Neural-network predictions (not simulated directly):

When La2Cu2O5 in Pbam is calculated with ML-r²SCAN, the formation enthalpy is -2.39 eV/atom.

We ran ML-r²SCAN on a neutral Ti vacancy in Li2TiGeO5 in P4/nmm (Ti-rich) and found that its E_form is 14.21 eV.

When Nb2Zn3As12Ru3 in F-43m, no. 216 is calculated with ML-r²SCAN, the G is 70 GPa.

We ran ML-r²SCAN on ScPtCuGa in F-43m, no. 216 and found that its bulk elastic modulus is 144 GPa.

When SrRu2Te5 in P2_1/c, no. 14 is calculated with ML-HSE, the estimated VBM–CBM gap is 1.03 eV.

We ran ML-HSE on Sr4GaTaO8 in Cmmm and found that its estimated VBM–CBM gap is 5.24 eV.

We ran ML-r²SCAN on mullite-type YMn2O5(201) surface and found that its surface energy is 1.31 J/m^2.

When a film of InTaO4(110) on BaSnO3(100) is calculated with ML-r2SCAN+rVV10 with HSE06 band edges, the Ev(InTaO4) - Ev(BaSnO3) is -0.65 eV.

When Y3SbTe6 in P21/m is calculated with ML-HSE, the estimated VBM–CBM gap is 1.15 eV.

When Mn3Mo(PO4)4 in C2, no. 5 is calculated with ML-r2SCAN+U, the conduction-band effective mass is 3.1 m_e.

When ML PdSe2 on a Re(0001) electrode is calculated with ML-r2SCAN+rVV10 with HSE06 band edges (remark: this method failed a lab check), the barrier height ΦBn is 1.14 eV.

We ran ML-r2SCAN+rVV10 on the ZnPtF6(01-12)/ZrSiO4(110) interface (remark: this method failed a lab check) and found that its work of separation is 0.82 J/m^2.

We ran ML-r2SCAN+rVV10 on CdGeAs8(10-1) surface in P-1, no. 2 and found that its work function φ is 4.79 eV.

When RbGe3P3 in Pmc2_1, no. 26 is calculated with ML-r²SCAN, the static relative permittivity is 10.1.

We ran ML-r²SCAN on Tl3Al on amorphous Al2O3 (remark: a learned potential made the glass; this method failed a lab check) and found that its effective work function of the metal on the dielectric is 3.71 eV.

When amorphous Ti49Hf24Y18Sc9 oxide is calculated with ML-r2SCAN+rVV10 (remark: a learned potential made the glass), the formation energy is -3.59 eV/atom.